Machine-learning estimates, not calculations

{"compound": "indium gallium zinc oxide", "space_group": "P2/m, No. 10", "system": "zinc antisite on the oxygen site complexed with a lanthanum-on-gallium substitution, an ordered alloy", "method": "ML-estimated HSE06", "pairing energy (EF at the CBM, energy cost of separating the pair) [eV]": 0.37}